Estimated by a model fitted to DFT

Pm-3m BaMoO3(110) on P-3m1 CaCd2P2(10-11); ML-estimated r²SCAN+rVV10 (remark: this method failed a lab check: work of separation); work of interfacial separation 0.74 J/m2